Estimates from a network trained on simulations for known or invented materials (not calculations)

[ML-r2SCAN meta-GGA] Hf₀.₅₈Ta₀.₁₆Zr₀.₁₃Al₀.₁₃O₂.₀₁₅ glass (remark: a learned potential made the glass): static relative permittivity ε_r = 18.6
[ML-r2SCAN meta-GGA] Ga₀.₅₃Zr₀.₂₇Al₀.₂O₁.₆₃₅ glass (remark: a learned potential made the glass): static relative permittivity ε_r = 13.7
[ML-r2SCAN meta-GGA] amorphous Zr62Fe38 oxynitride with 47% N (remark: a learned potential made the glass): static relative permittivity ε_r = 25.7
[ML-r2SCAN meta-GGA] Ge₃₇In₉Te₅₄ glass (remark: a learned potential made the glass): static relative permittivity ε_r = 29.1
[ML-r2SCAN meta-GGA] SiAlOxNy glass (Si:Al = 71:29, O:N = 59:41) (remark: a learned potential made the glass): static relative permittivity ε_r = 6.99
[ML-r2SCAN meta-GGA] amorphous Zn40In23Ge22Mg15 oxide (remark: a learned potential made the glass): static relative permittivity ε_r = 12.3
[ML-r2SCAN meta-GGA] amorphous Mg53Si47 oxynitride with 44% N (remark: a learned potential made the glass): static relative permittivity ε_r = 9.3
[ML-r2SCAN meta-GGA] C₉Fe₆₈H₉N₁₄ glass (2.537 g/cm3) (remark: a learned potential made the glass): static relative permittivity ε_r = 13.6
[ML-r2SCAN meta-GGA] amorphous Zr70Ta25Y5 oxide (remark: a learned potential made the glass): static relative permittivity ε_r = 22.7
[ML-r2SCAN meta-GGA] Ti₀.₇₁Zr₀.₂₂Al₀.₀₇O₁.₉₆₅ glass (remark: a learned potential made the glass): static relative permittivity ε_r = 27.5
[ML-r2SCAN meta-GGA] SiBOxNy glass (Si:B = 88:12, O:N = 89:11) (remark: a learned potential made the glass): static relative permittivity ε_r = 4.06
[ML-r2SCAN meta-GGA] B–C–N–H glass (33 at.% B, 27 at.% C, 19 at.% N and 21 at.% H, 2.721 g/cm3) (remark: a learned potential made the glass): static relative permittivity ε_r = 9.2
[ML-r2SCAN meta-GGA] In₀.₆₁Sn₀.₃₁Si₀.₀₈O₁.₆₉₅ glass (remark: a learned potential made the glass): static relative permittivity ε_r = 14.8
[ML-r2SCAN meta-GGA] amorphous Si56Al30Ge14 oxide (remark: a learned potential made the glass): static relative permittivity ε_r = 4.98
[ML-r2SCAN meta-GGA] YAlOxNy glass (Y:Al = 72:28, O:N = 49:51) (remark: a learned potential made the glass): static relative permittivity ε_r = 18.7
[ML-r2SCAN meta-GGA] Ta₀.₇₆Ga₀.₁₉Al₀.₀₅O₂.₂₆ glass (remark: a learned potential made the glass): static relative permittivity ε_r = 15.6
[ML-r2SCAN meta-GGA] Sn₀.₅₇Ge₀.₂₅Sr₀.₁₈O₁.₈₂ glass (remark: a learned potential made the glass): static relative permittivity ε_r = 12.6
[ML-r2SCAN meta-GGA] amorphous As83Zr9La8 oxynitride with 37% N (remark: a learned potential made the glass): static relative permittivity ε_r = 14.2
[ML-r2SCAN meta-GGA] As₃₂S₁₄Se₅₄ glass (remark: a learned potential made the glass): static relative permittivity ε_r = 10.2
[ML-r2SCAN meta-GGA] Ga₂₇S₅₆Te₁₇ glass (remark: a learned potential made the glass): static relative permittivity ε_r = 14.0
[ML-r2SCAN meta-GGA] In₈P₂₅S₃₅Te₃₂ glass (remark: a learned potential made the glass): static relative permittivity ε_r = 18.0
[ML-r2SCAN meta-GGA] Ga₁₈Ge₃₃Se₄₉ glass (remark: a learned potential made the glass): static relative permittivity ε_r = 18.2
[ML-r2SCAN meta-GGA] Hf₀.₆₆B₀.₃₄O₁.₈₃ glass (remark: a learned potential made the glass): static relative permittivity ε_r = 13.7
[ML-r2SCAN meta-GGA] AlMgOxNy glass (Al:Mg = 75:25, O:N = 74:26) (remark: a learned potential made the glass): static relative permittivity ε_r = 9.2